All values below are estimates from a machine-learned model of what the named method would give, not calculations or measurements. Some random noise has been added.

Q: What is the ML-DFT-r2SCAN interfacial work of separation for the Na (110)/Ti-terminated Ti₅Si₃ (101̄1) interface after the addition of 11.5 atoms/nm² of C (remark: not checked against measurements)? A: 1.22 J m-2.
The predicted relaxed interfacial work of separation for the Pt (001)/SrMoO₄ (112) interface after the addition of an amount of N equivalent to 0.38 ML (remark: not checked against measurements), using ML-DFT-r2SCAN, is 0.4 J m-2.
For the work of separation (relaxed, with the impurity staying on whichever surface gives the lower energy) for La (001) on B-terminated TiB₂ (0001) with Al at a coverage of 1.14 ML trapped beneath the film (remark: this method has passed no lab check, and failed one on pairs that react), the ML-r2SCAN+rVV10 value is 4.08 J m-2.
As for the Sb (0001)/NiGe (011) junction incorporating Cr at an areal density of 12.6 nm^-2 (remark: not checked against measurements), the relaxed interfacial work of separation with ML-DFT-r2SCAN comes out at 1.49 J m-2.
Within ML-r2SCAN+rVV10, the work of separation for an overlayer of Ba (110) on Y-terminated YB₂ (112̄1) with 6.7 atoms of Si per square nanometre at the buried interface (remark: this method has passed no lab check, and failed one on pairs that react) comes to 1.4 J m-2.
For a system consisting of the Ta (110)-on-Ti-terminated Ti₂AlN (0001) interface carrying 7.8 atoms of H per square nanometre (remark: this method has passed no lab check, and failed one on pairs that react), the ML-r2SCAN+rVV10 work of separation is 4.0 J m-2.
